## triclinic C9H14N4O (P-1)
ML-r2SCAN+rVV10 shifted to the HSE06 gap results
Abbe no.: 31.2

## cubic SiN2 (Pa-3)
ML-DFT-r2SCAN results
infrared intensity sum: 3284 km/mol